formula & symmetry & functional & remark & result \\
\hline
CaB2O4 & Pnma, #62 & ML-r2SCAN+U & - & estimated bandgap energy 6.13 eV \\
Na2HgSI2 & Cmc21, #36 & ML-r²SCAN & - & enthalpy of formation -1.02 eV/atom \\
amorphous Al0.7Sc0.3O1.5 on Ge & - & ML-r2SCAN with hybrid band edges, after melting in r2SCAN & this method failed a lab check & conduction-band offset ΔEc (Al0.7Sc0.3O1.5 relative to Ge) 2.91 eV \\
K2Bi2RhW6 & Pm & ML-r2SCAN+rVV10 & - & shear elastic modulus 27.9 GPa \\